Machine-learning estimates for possibly hypothetical materials (not calculations):

When the (201) face of orthorhombic NbTi3C4 [Cmmm, orthorhombic] is calculated with ML-r²SCAN, the tensile surface stress averaged over directions is 3.51 N/m.

We ran ML-r²SCAN on the (101) face of monoclinic PtSr2Sb2 [C2/m, monoclinic] and found that its tensile surface stress averaged over directions is 0.55 N/m.